Estimates from a network trained on simulations for materials that may not exist.

## HfMgAc₂Te₆ in P2₁/c, no. 14, tellurium-site vacancy (V_Te), in the growth environment that most promotes this defect
ML-r²SCAN+rVV10 with HSE06 band edges results
remark: further charges may be stable
ΔHf (EF = E_VBM + Eg/2): 1.27 eV

## amorphous La₀.₇Be₀.₃O₁.₃₅/4H-SiC gate stack
ML-r²SCAN with hybrid band edges results
remark: a learned potential made the glass; this method failed a lab check
conduction band offset (La₀.₇Be₀.₃O₁.₃₅ relative to 4H-SiC): 0.48 eV

## NiAs on GaP(001)
ML-DFT-r2SCAN results
interfacial energy: 0.93 J/m²

## Mn₄Mg₂₁Cu₃O₃₂(110) surface in Cmmm, no. 65
ML-r²SCAN+U results
surface formation energy: 1.12 J/m²

## SrZr₄P₆O₂₄ in R-3, no. 148, niobium on the zirconium site (Nb_Zr)
ML-r²SCAN with HSE06 band edges results
remark: further charges may be stable
(1+/0) defect level above the top of the valence band: 4.09 eV

## bilayer Li₂Si(OH)₆
ML-r²SCAN+rVV10 results
remark: this method failed a lab check
work of separation: 0.458 J/m²

## Fe₃B in Pnma, no. 62
ML-DFT-r2SCAN results
remark: without LO-TO splitting
maximum zone-center phonon frequency (no LO-TO splitting): 619 cm-1

## YIF₈ in P2₁/m, no. 11
ML-r²SCAN+rVV10 results
remark: without LO-TO splitting
maximum zone-center phonon frequency (no LO-TO splitting): 643 cm-1